GaSF [P3m1], at 300 K | ML-r2SCAN+rVV10 | median phonon mean free path for heat conduction 38 nm
Ba3SrAl3GaP6 [P63/mmc], at 300 K | ML-r2SCAN+rVV10 | median phonon mean free path for heat conduction 29.2 nm
Ag3As2Sb3C6 [I-43m], temp. 300 K | ML-r2SCAN meta-GGA | median phonon mean free path for heat conduction 16.6 nm
AgZnInTe3 [C222_1], temp. 300 K | ML-r2SCAN meta-GGA | median phonon mean free path for heat conduction 101 nm
Fr2Sn(IO3)6 [R-3], temp. 300 K | ML-r2SCAN meta-GGA | median phonon mean free path for heat conduction 15.1 nm
Cu2Ti2SnO8 [C2/m], at 300 K | ML-r2SCAN meta-GGA | median phonon mean free path for heat conduction 34.3 nm
Sr2AlO3Cl [Pbcn], temp. 300 K | ML-r2SCAN meta-GGA | median phonon mean free path for heat conduction 11.8 nm
LaNdSc2O6 [P-1], at 300 K | ML-r2SCAN meta-GGA | median phonon mean free path for heat conduction 54 nm